Calculated results with some random noise added

{"compound": "zircon-type HfSiO4", "system": "vacancy-H pair (V_O–H_i)", "method": "approximate HSE", "remark": "the atom fills the vacancy", "(1+/3+) transition level below the conduction band [eV]": 4.93}
{"compound": "c-BAs", "system": "As-Si pair (As_B–Si_B)", "method": "approximate HSE", "(2+/3+) triple donor level below the conduction band [eV]": 1.49}
{"compound": "zinc-blende ZnS", "space_group": "F-43m, no. 216", "system": "sulfur divacancy (V_S–V_S)", "method": "approximate HSE", "(2−/0) transition level below the conduction band [eV]": 0.48}
{"compound": "HfO2", "space_group": "Pca2_1, no. 29", "system": "N-Ta pair (N_O–Ta_Hf)", "method": "approximate HSE", "(2+/3+) triple donor level below the conduction band [eV]": 5.01}
{"compound": "HfZrO4", "space_group": "Pc, no. 7", "system": "Mg atom occupying a Hf lattice site, an ordered alloy", "method": "approximate HSE", "remark": "the host may rearrange around Mg_Hf(+1); a lower state of Mg_Hf(+1) may be missing; the host may rearrange around Mg_Hf(0)", "donor ionization energy (0/1+) [eV]": 5.1}
{"compound": "diamond cubic Si", "space_group": "Fd-3m", "system": "In on Si's site next to interstitial Fe", "method": "approximate HSE", "donor ionization energy (0/1+) [eV]": 1.31}
{"compound": "ZrSiO4", "space_group": "I41/amd", "system": "P on Si's site next to Y on Zr's site", "method": "approximate HSE", "(2−/0) transition level below the conduction band [eV]": 0.69}
{"compound": "Ge", "system": "Si-H pair (Si_Ge–H_i)", "method": "approximate HSE", "(1−/1+) transition level below the conduction band [eV]": 0.72}
{"compound": "hexagonal La2O3", "space_group": "P-3m1", "system": "Hf on La's site next to Si on La's site", "method": "approximate HSE", "remark": "the host may rearrange around Hf_La–Si_La(+4); the host may rearrange around Hf_La–Si_La(+5)", "(4+/5+) transition level below the conduction band [eV]": 4.97}
{"compound": "alpha-Al2O3", "space_group": "R-3c, no. 167", "system": "Ga-Si pair (Ga_Al–Si_Al)", "method": "approximate HSE", "(1−/1+) transition level below the conduction band [eV]": 1.68}